Estimated by a model fitted to DFT

[ML-predicted r²SCAN] InP [F-43m], vanadium migration by the interstitial mechanism, zinc-blende, charge +4: migration barrier = 1.9 eV
[estimated HSE06] hexagonal GaN, N on Ga's site next to interstitial H: binding energy associated with N_Ga(+2) + H_i(+1) → N_Ga–H_i(+3) = 0.48 eV
[estimated HSE06] h-BN, C_N-Co_i pair: binding energy, neutral complex from neutral partners = 4.2 eV
[ML-estimated HSE06] polar orthorhombic HfO2, complex of Be on the Hf sublattice and La substituting for Hf at nearest-neighbour separation (remark: shallow levels aren't counted): transition level above valence band (+1/0) = 0.75 eV